NaYTl6Cd2Ge3Te13 (space group P-3m1), calculated at 300 K by ML-r2SCAN+rVV10 -> isotopically pure lattice thermal conductivity 0.33 W/(m K)
MoTeSe (space group Cm), temperature: 300 by ML-r2SCAN+rVV10 -> mean lattice thermal conductivity with one isotope of each element at 300 K by the Boltzmann equation in r2SCAN 17.6 W/(m K)
Rb4KBr5 (space group Immm), temperature: 300 by ML-r2SCAN+rVV10 -> mean lattice thermal conductivity with one isotope of each element at 300 K by the Boltzmann equation in r2SCAN 0.98 W/(m K)
LiGeON (space group Pca21), calculated at 300 K by ML-DFT (r2SCAN) -> isotopically pure lattice thermal conductivity 29.9 W/(m K)
InHfTaO6 (space group P42nm), calculated at 300 K by ML-DFT (r2SCAN) -> isotopically pure lattice thermal conductivity 11.4 W/(m K)
BaP2O6 (space group C2/c), calculated at 300 K by ML-DFT (r2SCAN) -> isotopically pure lattice thermal conductivity 2.17 W/(m K)
Cs3PS4 (space group Pnma) by ML-r2SCAN+rVV10 -> mean lattice thermal conductivity with one isotope of each element at 300 K by the Boltzmann equation in r2SCAN 0.37 W/(m K)
CsPO2Se (space group P-1), calculated at 300 K by ML-r2SCAN+rVV10 -> isotopically pure lattice thermal conductivity 0.53 W/(m K)